Output of a DFT surrogate for materials that may not exist

Task: estimate the ML-hybrid DFT (HSE06) result for the (001) surface of RbCd4As3 in P4/mmm (from the bulk band edges).
Answer: ionization potential (IP) 2.4 eV